ML-r2SCAN+D3 predicts that amorphous silicon-antimony-tellurium-sulfur (25 at.% Si, 8 at.% Sb, 10 at.% Te and 57 at.% S) (remark: a learned potential made the glass) has an estimated band gap excluding tail states of 2.21 eV. ML-r²SCAN gives Ca4B6RuRh7 (space group P-1, no. 2) an estimated energy gap of 0.00 eV. ML-r²SCAN gives Pb16Zr12Ti3RuO48 (space group P1, no. 1) an estimated energy gap of 0.95 eV. ML-r²SCAN predicts that In7Fe2Cu5Se12S4 (space group R-3m) has a total (electronic + ionic) dielectric constant of 19.4.